# Neural-network predictions for materials that may not exist (not calculations)

[ML-DFT-r2SCAN] ZnP2S6 (No. 15): r²SCAN bandgap excluding SOC = 2.20 eV
[ML-DFT-r2SCAN] FrCs3SCl2 (No. 71): r²SCAN bandgap excluding SOC = 2.12 eV
[ML-DFT-r2SCAN] C2H4BrN3 (P21/c): r²SCAN bandgap excluding SOC = 4.41 eV
[ML-DFT-r2SCAN] C13H14Cl2 (No. 2): r²SCAN bandgap excluding SOC = 3.81 eV